crystal	space group	theory	remark	result
InP/In$_{0.6875}$Al$_{0.3125}$As$_{0.5}$Sb$_{0.5}$ heterojunction, strained to InAs (001)	-	ML-HSE06 + spin-orbit coupling	this method failed a lab check	conduction band offset E$_{c}$(In$_{0.6875}$Al$_{0.3125}$As$_{0.5}$Sb$_{0.5}$) − E$_{c}$(InP) 0.23 eV
Mn$_{3}$Cu$_{4}$Ag$_{3}$Ge$_{4}$	C2/m, monoclinic	ML-hybrid DFT (HSE06)	-	predicted VBM–CBM gap 0.00 eV